Please note that all values here are machine-learned estimates of the indicated method's results, not actual calculations or measurements. Some random noise has been added.

ML-r2SCAN meta-GGA relaxed work of adhesion for the molybdenum(110)/zirconia(001) (tetragonal zirconia type) interface after the addition of an amount of sulfur equivalent to 0.85 ML (remark: not checked against measurements): 0.04 J/m^2.
Next is an overlayer of nickel(111) on zircon-type zirconium silicate (101) with 3.4 fluorine atoms per square nanometre at the buried interface (remark: not checked against measurements), where ML-r2SCAN meta-GGA puts the work of separation after relaxation at 0.92 J/m^2.
Entry for lead(001)/MnP-type nickel monosilicide (011) with 0.38 ML of nitrogen between film and substrate (remark: this method has passed no lab check, and failed one on pairs that react): ML-r2SCAN+rVV10 work of separation (relaxed, with the impurity staying on whichever surface gives the lower energy) = about 1.5 J/m^2.
This section concerns a layer of iridium(111) on a substrate of rock salt-type strontium oxide (110) with 1.4e15 atoms/cm² of nitrogen sandwiched between them (remark: this method failed a lab check: a work of adhesion's change between two substrates), whose relaxed interfacial work of separation in ML-r2SCAN+rVV10 is 0.3 J/m^2.
We consider an overlayer of ruthenium(0001) on rock salt-type magnesium oxide (110) with sulfur impurities at 6.4e14 cm⁻² at the buried interface (remark: not checked against measurements), for which the ML-r2SCAN meta-GGA interfacial work of separation is 0.5 J/m^2.
With ML-r2SCAN meta-GGA, the film-substrate work of separation (including relaxation, with the impurity remaining on the surface where it is more stable) for the tin(100)-on-tugarinovite-type molybdenum dioxide (100) interface carrying fluorine at 0.42 monolayer coverage (remark: not checked against measurements) is 0.3 J/m^2.
The ML-r2SCAN meta-GGA number for the work of separation (relaxed separated slabs minus the joined interface, per unit area, with the impurity on its preferred side) of an overlayer of copper(001) on ζ-Fe2N-type ditungsten carbide (111) with an amount of sulfur equivalent to 0.62 ML at the buried interface (remark: not checked against measurements) is about 1.0 J/m^2.
When a layer of Al₃Sc(111) on a substrate of silicon carbide (112̄0) (4H type) with 5.6e14 atoms/cm² of boron sandwiched between them (remark: this method failed its lab check) is treated with ML-r2SCAN+rVV10, the impurity-modified work of separation is 2.52 J/m^2.
The relaxed work of separation that ML-r2SCAN+rVV10 assigns to the gold(111)-on-TiO2-terminated cubic perovskite-type strontium titanate (001) interface carrying 2.2e14 atoms/cm² of chlorine (remark: this method failed a lab check: a work of adhesion's change between two substrates) is 0.52 J/m^2.
Our ML-r2SCAN meta-GGA estimate of the work of separation after relaxation for platinum(111) deposited over oxygen impurities at 6.3e14 cm⁻² on rhenium trioxide-type rhenium trioxide (110) (remark: not checked against measurements) is 0.33 J/m^2.
Result for titanium nitride (001) in contact with silica(001) (α-cristobalite type) across an interface containing phosphorus at 0.20 monolayer coverage (remark: not checked against measurements), ML-r2SCAN meta-GGA level, work of separation after relaxation: about 0.9 J/m^2.
Going by ML-r2SCAN meta-GGA, the film-substrate work of separation (including relaxation, with the impurity remaining on the surface where it is more stable) for lead(111) on ruthenium diboride-type ruthenium diboride (110) with 2.7e14 atoms/cm² of chlorine where the two meet (remark: not checked against measurements) should be about 0.46 J/m^2.
Note on an overlayer of platinum(001) on thortveitite-type yttrium disilicate (110) with boron at a dose of 5.0e14 cm^-2 at the buried interface (remark: not checked against measurements): work of separation (relaxed, with the impurity staying on whichever surface gives the lower energy) with ML-r2SCAN meta-GGA is about 1.0 J/m^2.
Method: ML-r2SCAN meta-GGA; property: relaxed interfacial work of separation; structure: MnP-type nickel monosilicide (011) coated with antimony(0001), with boron at an areal density of 13.1 nm^-2 at the boundary (remark: not checked against measurements); value: 0.4 J/m^2.
For iron(110) bonded to delafossite-type PdCoO₂(011̄2) with 1.3e15 oxygen atoms per square centimetre in between (remark: this method has passed no lab check, and failed one on pairs that react), the separation energy per unit area (after relaxation, impurity kept on the side that minimizes the energy) expected from ML-r2SCAN+rVV10 is 1.20 J/m^2.
